compound; space group; case; theory; remark; result
double-layer RuOCl2; -; -; ML-r2SCAN+rVV10; this method failed a lab check; work of adhesion (W_ad) 0.27 J m⁻²
hexagonal CuS (0001) covered by trigonal MgO2H2 (0001); -; -; ML-r2SCAN+rVV10; this method failed a lab check; ideal work of separation (W_sep) 0.6 J m⁻²
NbS6Ta2; P-31m, No. 162; (10-10) slab; ML-r2SCAN meta-GGA; -; γ_surf 0.4 J m⁻²
amorphous Si71Mg17P12 oxide; -; -; ML-r2SCAN+rVV10; a learned potential made the glass; E_form -2.9 eV atom⁻¹
V(110) on BaF2(110) (fluorite structure); -; -; ML-r2SCAN+rVV10 with HSE06 band edges; -; barrier height Φ_Bn 2.2 eV
a-HfO2–crystalline Pt3W interface; -; -; ML-r2SCAN meta-GGA; a learned potential made the glass; work of separation W_sep without relaxation 2.4 J m⁻²
AlVO4; Cmcm; (112) surface, from the bulk band edges; ML-r2SCAN+U; -; valence band maximum below the vacuum level 8.5 eV
a-ZrO2–MnRe interface; -; -; ML-r2SCAN meta-GGA; a learned potential made the glass; work of separation W_sep without relaxation 3.0 J m⁻²